ML-r²SCAN gives ScMg2NbN4 [Pmn21] an αe of 1.35.
ML-r2SCAN+U+rVV10 shifted to the HSE06 gap gives Cr(NH3)4ICl2 [C2/m] a direct absorption coefficient at 589 nm of 0.0 per μm.